Surrogate-model predictions

compound & functional & remark & ideal work of separation [J m-2] \\
\hline
bcc Nb(111) deposited on B2 HoRh(110) & ML-r2SCAN+rVV10 & - & 3.29 \\
cubic HoTl(111) deposited on cubic C(111) & ML-r2SCAN+rVV10 & this method failed a lab check: work of separation & 3.42 \\
perovskite CaSnO$_{3}$(100) deposited on cubic RbCl(110) & ML-r2SCAN+rVV10 & - & 0.53 \\
tetragonal Cu$_{2}$ZnSnSe$_{4}$(100) deposited on rock-salt NiO(100) & ML-r2SCAN+rVV10 & - & 0.63 \\
cubic GaAs(111)A deposited on hexagonal CaIn$_{2}$P$_{2}$(0001) & ML-r2SCAN+rVV10 & - & 1.32 \\
Pnma Ir2Si(010) on R-3c NdAlO3(10-14) & ML-r2SCAN+rVV10 & this method failed a lab check: work of separation & 1.65 \\
Im-3m Cs(110) on I41md TaAs(103) & ML-r2SCAN+rVV10 & - & 0.91 \\
hexagonal Sm(0001) deposited on orthorhombic TlI(010) & ML-r2SCAN+rVV10 & this method failed a lab check: work of separation & 1.15 \\
cubic Fe(100) deposited on MAX-phase Ti$_{2}$AlN(0001) & ML-r2SCAN+rVV10 & - & 4.62 \\
α-Ta(110) deposited on cubic CsCl(110) & ML-r2SCAN+rVV10 & this method failed a lab check: work of separation & 0.48 \\
interface between Bi(0001) and ZrO$_{2}$(110) (polar orthorhombic hafnia structure) & ML-r2SCAN+rVV10 & this method failed a lab check: a work of adhesion's change between two substrates & 0.48 \\
cubic AuZn(100) deposited on rhombohedral InGaZnO$_{4}$(11-20) & ML-r2SCAN+rVV10 & this method failed a lab check: work of separation & 1.96 \\